Estimated by a model fitted to DFT

## baddeleyite (ZrO2), As substituting for O paired with Fe in place of one Zr atom
estimated HSE06 results
binding energy evaluated at the conduction band's bottom: 0.11 eV

## 4H-SiC, empty Si lattice site directly beside substitutional P on the C site
ML-predicted HSE06 results
binding energy (positive if they attract) (Fermi level at the conduction band's bottom): 3.77 eV

## polar orthorhombic HfO2, extra, interstitial oxygen atom beside a copper atom occupying a hafnium site
surrogate HSE06 results
remark: shallow levels aren't counted
ε(0/-1) above the valence band maximum: 1.36 eV

## ZnTe, Nb on the Zn site paired with a Zn vacancy, q = -1, zinc-blende
estimated r2SCAN results
kinetic barrier to long-range diffusion: 1.53 eV

## ZnSe, Pd_int(+2), zinc-blende
ML-HSE06 results
rate-limiting migration barrier: 0.57 eV

## zinc-blende BAs, Mn atom at an interstitial site, q = 0
ML-r2SCAN results
migration barrier: 1.69 eV

## Cu2O in Pn-3m, F-on-O substitution with the Ga-on-O substitution as its nearest neighbour
ML-estimated HSE06 results
remark: shallow levels aren't counted
ε(+2/0) referenced to the valence band edge: 0.67 eV

## HfZrO4 in Pc, copper in place of one zirconium atom paired with interstitial carbon, an ordered alloy
surrogate HSE06 results
remark: shallow levels aren't counted
E(+2/+1) − E_VBM: 1.89 eV

## beta-Ga2O3 in C2/m, Sc on Ga's site next to interstitial Fe
ML-estimated HSE06 results
complex binding energy for total charge +1: 0.04 eV

## zinc-blende InP, extra, interstitial Na atom beside O at a P site
ML-HSE06 results
binding energy (attraction positive) for O_P(+1) + Na_i(+1) → O_P–Na_i(+2): -0.16 eV

## tetragonal SrTiO3, complex of Ag in place of one Sr atom and Cl at an O site
ML-predicted HSE06 results
remark: shallow levels aren't counted
transition level above valence band (+1/0): 0.59 eV

## wurtzite GaN, first-neighbour pair formed by Ta on the Ga sublattice and C occupying one N site
ML-predicted HSE06 results
remark: shallow levels aren't counted
depth of the +1/0 level below the CBM: 0.05 eV

## zinc-blende GaAs in F-43m, Mg on Ga's site next to interstitial Na
ML-HSE06 results
fixed-charge binding energy (q = 0): 0.39 eV

## alpha-Al2O3, Mg on Al's site next to P on O's site
ML-predicted HSE06 results
binding energy (positive if they attract) (between neutral defects): 2.62 eV

## GaP, Mn_i in charge state +2, zinc-blende
estimated HSE06 results
migration barrier: 0.9 eV

## SnO, Cr interstitial carrying total charge +3, tetragonal
ML-estimated r2SCAN results
kinetic barrier to long-range diffusion: 1.05 eV

## diamond (C), nearest-neighbor pair of a C_i interstitial and Si on the C site
ML-estimated HSE06 results
remark: shallow levels aren't counted
0/-1 thermodynamic level (from VBM): 3.33 eV

## zinc-blende GaSb in F-43m, Be on Ga's site next to Cu on Ga's site
ML-predicted HSE06 results
binding energy when E_F lies at the conduction band's bottom: -0.47 eV

## CuAu-type InGaAs2, Cl on As's site next to Cu on Ga's site, an ordered alloy
estimated HSE06 results
binding energy evaluated at the valence band's top: 1.36 eV

## rutile SnO2 in P42/mnm, one Be atom in an interstitial position and a single Mg atom replacing Sn on neighbouring sites
ML-HSE06 results
remark: shallow levels aren't counted
location of ε(+1/0) above the valence band edge: 0.35 eV

## silicon, Pd_Si-N_i pair
ML-estimated HSE06 results
binding energy (positive if they attract) (between neutral defects): 1.4 eV

## rutile GeO2, diffusion of interstitial vanadium, triply positive
ML-estimated r²SCAN results
migration barrier: 0.97 eV

## ZrSiO4, interstitial Br atom with charge +1, zircon-type
surrogate r2SCAN results
energy barrier for diffusion (excluding formation): 0.28 eV

## HfSiO4, diffusing Mo interstitials carrying total charge +1, zircon-type
surrogate r2SCAN results
migration barrier: 0.79 eV

## crystalline InGaZnO4, with Ga and Zn ordered in rows, Be_In substitutional defect adjacent to one Sn atom in place of a host In atom
ML-estimated HSE06 results
defect-pair binding energy for Be_In(-1) + Sn_In(+1) → Be_In–Sn_In(0): 0.38 eV

## bixbyite In2O3 in Ia-3, P_In-Ta_In complex
ML-predicted HSE06 results
charge-conserving binding energy for P_In(0) + Ta_In(+2) → P_In–Ta_In(+2): 0.64 eV

## α-quartz SiO2, F on the O sublattice as a nearest neighbour of the Be-on-Si substitution
surrogate HSE06 results
complex binding energy with E_F at the valence band's top: 1.3 eV

## ZnO in P63mc, Ge migration by the vacancy mechanism, wurtzite, on Zn's site, paired with a vacancy of Zn, charge 0
surrogate r2SCAN results
migration barrier: 1.7 eV

## hexagonal BN, C replacing a N atom next to Y on the B site
estimated HSE06 results
charge-conserving binding energy for C_N(-1) + Y_B(0) → C_N–Y_B(-1): 0.16 eV

## zinc-blende SiGe in F-43m, vacant germanium site beside palladium substituting for silicon, an ordered alloy
estimated HSE06 results
association energy for Pd_Si(0) + v_Ge(0) → Pd_Si–v_Ge(0): 2.08 eV

## rhombohedral LaAlO3, Hf_Al-Nb_La pair
estimated HSE06 results
binding energy (positive if they attract) (Hf_Al(+1) + Nb_La(-1) → Hf_Al–Nb_La(0)): 0.54 eV

## zinc-blende ZnS, lanthanum substituting for zinc paired with a carbon interstitial
ML-predicted HSE06 results
binding energy (positive if they attract) (La_Zn(+1) + C_i(0) → La_Zn–C_i(+1)): 0.45 eV